Estimated by a model fitted to DFT

At the ML-r2SCAN+rVV10 level, orthorhombic barium titanate (100) on cubic platinum diphosphide (100) shows a work of separation W_sep of 1.45 J m-2. According to ML-r2SCAN+rVV10, bcc potassium(110) on X1-La2SiO5(010) (remark: this method failed a lab check: work of separation) has a work of separation W_sep of 0.55 J m-2. At the ML-r2SCAN+rVV10 level, I4/mmm Bi2O2Te(101) on Pnnm OsSb2(010) shows a work of separation W_sep of 0.39 J m-2. At the ML-r2SCAN+rVV10 level, ruthenium aluminide (110)/Al-terminated titanium aluminum carbide 312 (0001) (remark: this method has passed no lab check, and failed one on pairs that react) shows a work of separation W_sep of 4.07 J m-2. At the ML-r2SCAN+rVV10 level, Pnma NiGe(011) on Pmn21 Cu2HgSiSe4(010) (remark: this method failed a lab check: work of separation) shows a work of separation W_sep of 0.78 J m-2. At the ML-r2SCAN+rVV10 level, titanium aluminide (101)/TaN-terminated ε-TaN-structured tantalum nitride (0001) (remark: this method has passed no lab check, and failed one on pairs that react) shows a work of separation W_sep of 3.44 J m-2. According to ML-r2SCAN+rVV10, CsCl-type TmTl(110) on orthorhombic chrome carbide (001) has a work of separation W_sep of 3.24 J m-2. According to ML-r2SCAN+rVV10, Cmce Ga(001) on Pnma Pt3Ge2(100) has a work of separation W_sep of 2.72 J m-2.